Within an ML model of the study of a defect (r²SCAN+rVV10, against HSE06's band edges), interstitial H in Cs2Se2 in Pbam (remark: further charges may be stable) is found to have a defect formation energy at mid-gap under the most favorable growth conditions of 0.68 eV.
The point defect N_O in K2PbOTe in P-1, no. 2 was studied in an ML model of the study of a defect (r²SCAN, against HSE06's band edges) (remark: further charges may be stable), where its defect formation energy at mid-gap under the most favorable growth conditions equals 3.09 eV.